# A fitted model's guesses for real and hypothetical materials (not simulated directly)

Cs2F7Pa(10-1) (#15), from the bulk band edges
functional: ML-HSE06
VBM depth below vacuum: 9.00 eV

AlHfO6V(010) (#33), from the bulk band edges
functional: ML-r2SCAN
VBM depth below vacuum: 8.04 eV